an ML model of a dielectric-dependent hybrid with spin–orbit coupling predicts that the KNb0.75Ta0.25O3/Ba0.5Ca0.5Zr0.25Hf0.75O3 interface, strained to SrHf0.25Sn0.75O3 (001) (remark: this method failed a lab check) has a ΔEv (KTa0.25Nb0.75O3 relative to Ba0.5Ca0.5Zr0.25Hf0.75O3) of 0.54 eV.
ML-HSE gives Al9Sn6Bi2Sb3 [R3m] an estimated bandgap energy of 0.89 eV.